| Compound | Symmetry | Case | Functional | Result |
|---|---|---|---|---|
| monoclinic Y3U2Ru4 intermetallic | C2/m | (20-1) facet | ML-RPBE | adsorption energy of CO by RPBE -1.9 eV |
| cubic LaY6ThSe4S4(211) | P23 | - | an ML model of the study of adsorption in HSE06 (starting from r2SCAN+rVV10's structures) | adsorption energy of H by HSE06 -1.1 eV |
| orthorhombic ErTiC2 (erbium titanium carbide) | Pnma | (101) facet | an ML model of the study of adsorption in HSE06 (starting from r2SCAN's structures) | adsorption energy of H by HSE06 -1.4 eV |
| KBaZnInO4 | Pc | (010) surface | ML-r2SCAN meta-GGA | adsorption energy of H by r2SCAN -0.4 eV |
| Y3Zr7Ge6B2 | Pnma | (001) surface | ML-r2SCAN meta-GGA | adsorption energy of F by r2SCAN -3.1 eV |
| Ta4MoC4 | I4/m | (001) surface | ML-RPBE | adsorption energy of N by RPBE -1.5 eV |
| TaNbMo6 | P4/mmm | (111) surface | an ML model of the study of adsorption in HSE06+D4 (starting from r2SCAN's structures) | adsorption energy of CO by HSE06+D4 -2.4 eV |
| TaSbSe2IClO6 | Cm | (110) surface | ML-RPBE | adsorption energy of C by RPBE 4.2 eV |
| monoclinic AcNiF (actinium nickel fluoride) | C2/m | (100) facet | ML-RPBE | adsorption energy of O by RPBE -1.3 eV |
| orthorhombic Ti4HfN2 (titanium hafnium nitride) | Cmcm | (010) facet | an ML model of the study of adsorption in HSE06+D4 (starting from r2SCAN's structures) | adsorption energy of C by HSE06+D4 0.9 eV |
| miassite (Rh17S15) | - | (111) facet | ML-r2SCAN meta-GGA | adsorption energy of H by r2SCAN -0.5 eV |
| tetragonal Mg5Ga2Sn intermetallic | I4/mcm | (211) facet | ML-r2SCAN meta-GGA | adsorption energy of OOH by r2SCAN 1.8 eV |